Values estimated by a neural network for possibly hypothetical materials (not first-principles results).

With ML-HSE06+SOC, we obtain for In0.8125Al0.1875As/AlSb on InP(001) (remark: this method failed a lab check) a VBM of In0.8125Al0.1875As relative to AlSb of -0.49 eV. With ML-HSE06+SOC, we obtain for In0.75Ga0.25As/Al0.5625Ga0.4375As0.3125P0.6875 on GaAs(001) (remark: this method failed a lab check) a VBM of In0.75Ga0.25As relative to Al0.5625Ga0.4375As0.3125P0.6875 of 0.77 eV. Calculations on the interface of In0.625Al0.375As0.5Sb0.5 with Ga0.875In0.125Sb on InAs(001) with ML-HSE06+SOC (remark: this method failed a lab check) yield a VBM of In0.625Al0.375As0.5Sb0.5 relative to In0.125Ga0.875Sb of -0.44 eV. With ML-HSE06+SOC, we obtain for the interface of Ga0.1875Al0.8125N with Al0.875In0.125N on AlN(0001) (remark: this method failed a lab check) a VBM of Al0.8125Ga0.1875N relative to In0.125Al0.875N of -0.28 eV. With ML-HSE06+SOC, we obtain for the interface of Ga0.375In0.625As with ZnTe0.125Se0.875 on GaAs(001) (remark: this method failed a lab check) a VBM of In0.625Ga0.375As relative to ZnSe0.875Te0.125 of 0.85 eV. With ML-HSE06+SOC, we obtain for GaAs/In0.6875Al0.125Ga0.1875As on GaAs(110) (remark: this method failed a lab check) a VBM of GaAs relative to In0.6875Al0.125Ga0.1875As of -0.24 eV. Calculations on the interface of Ga0.75In0.25As with InP on Ge(110) with ML-HSE06+SOC (remark: this method failed a lab check) yield a VBM of In0.25Ga0.75As relative to InP of 0.37 eV. With ML-HSE06+SOC, we obtain for the interface of Hg0.4375Zn0.4375Cd0.125Te with CdTe on CdTe(110) (remark: this method failed a lab check) a VBM of Hg0.4375Zn0.4375Cd0.125Te relative to CdTe of 0.28 eV. Calculations on In0.6875Al0.3125As/In0.5625Ga0.4375As0.5625P0.4375 on In0.125Ga0.875As(001) with ML-HSE06+SOC (remark: this method failed a lab check) yield a VBM of In0.6875Al0.3125As relative to In0.5625Ga0.4375As0.5625P0.4375 of 0.14 eV. With ML-HSE06+SOC, we obtain for the interface of Mg0.4375Zn0.5625S with Cd0.6875Zn0.3125S on Zn0.5625Mg0.4375S(001) (remark: this method failed a lab check) a VBM of Zn0.5625Mg0.4375S relative to Zn0.3125Cd0.6875S of -0.48 eV. Calculations on Al0.875Ga0.125N/In0.25Ga0.75N on AlN(0001) with ML-HSE06+SOC (remark: this method failed a lab check) yield a VBM of Al0.875Ga0.125N relative to In0.25Ga0.75N of -1.14 eV. Calculations on the interface of Ga0.25In0.75P with Al0.1875Ga0.8125As0.75P0.25 on GaAs(001) with ML-HSE06+SOC (remark: this method failed a lab check) yield a VBM of In0.75Ga0.25P relative to Al0.1875Ga0.8125As0.75P0.25 of -0.19 eV. Calculations on the interface of Ga0.8125In0.1875Sb with In0.1875Al0.8125As0.6875Sb0.3125 on ZnTe(001) with ML-HSE06+SOC (remark: this method failed a lab check) yield a VBM of In0.1875Ga0.8125Sb relative to In0.1875Al0.8125As0.6875Sb0.3125 of 0.74 eV. Calculations on the interface of Mg0.8125Hg0.1875S with GaP0.1875As0.8125 on AlAs0.25P0.75(110) with ML-HSE06+SOC (remark: this method failed a lab check) yield a VBM of Hg0.1875Mg0.8125S relative to GaAs0.8125P0.1875 of -1.88 eV. Calculations on the interface of Ga0.875In0.125As with In0.3125Al0.6875As0.8125P0.1875 on InP(001) with ML-HSE06+SOC (remark: this method failed a lab check) yield a VBM of In0.125Ga0.875As relative to In0.3125Al0.6875As0.8125P0.1875 of 0.47 eV. Calculations on the interface of In0.25Al0.125Ga0.625As with Al0.5In0.5P on AlAs(001) with ML-HSE06+SOC (remark: this method failed a lab check) yield a VBM of In0.25Al0.125Ga0.625As relative to In0.5Al0.5P of 0.79 eV. With ML-HSE06+SOC, we obtain for the interface of Ga0.8125In0.1875Sb with CdSe on In0.1875Al0.8125Sb(001) (remark: this method failed a lab check) a VBM of In0.1875Ga0.8125Sb relative to CdSe of 1.35 eV. Calculations on the interface of Ge with Ge0.03125Si0.96875 on Si0.75Ge0.25(001) with ML-HSE06+SOC (remark: this method failed a lab check) yield a VBM of Ge relative to Si0.96875Ge0.03125 of 0.92 eV. With ML-HSE06+SOC, we obtain for In0.5Al0.5P/Si0.75Ge0.25 on Si0.5Ge0.5(001) (remark: this method failed a lab check) a VBM of In0.5Al0.5P relative to Si0.75Ge0.25 of -0.58 eV. Calculations on AlP/Cd0.9375Mg0.0625Se0.8125Te0.1875 on InAs(110) with ML-HSE06+SOC (remark: this method failed a lab check) yield a VBM of AlP relative to Cd0.9375Mg0.0625Se0.8125Te0.1875 of 0.20 eV. Calculations on the interface of Ge0.1875Si0.8125 with Ge0.59375Si0.40625 on Si0.53125Ge0.46875(001) with ML-HSE06+SOC (remark: this method failed a lab check) yield a VBM of Si0.8125Ge0.1875 relative to Si0.40625Ge0.59375 of -0.29 eV. Calculations on the interface of Ge0.84375Si0.15625 with Ge0.125Si0.875 on Si0.75Ge0.25(001) with ML-HSE06+SOC (remark: this method failed a lab check) yield a VBM of Si0.15625Ge0.84375 relative to Si0.875Ge0.125 of 0.70 eV. With ML-HSE06+SOC, we obtain for the interface of Sn0.125Si0.875 with Hg0.5Zn0.5S0.9375Se0.0625 on Ge(001) (remark: this method failed a lab check) a VBM of Si0.875Sn0.125 relative to Hg0.5Zn0.5S0.9375Se0.0625 of 0.96 eV. Calculations on the interface of GaP0.875As0.125 with Ga0.625In0.375As on In0.482Ga0.518As(110) with ML-HSE06+SOC (remark: this method failed a lab check) yield a VBM of GaAs0.125P0.875 relative to In0.375Ga0.625As of -0.12 eV.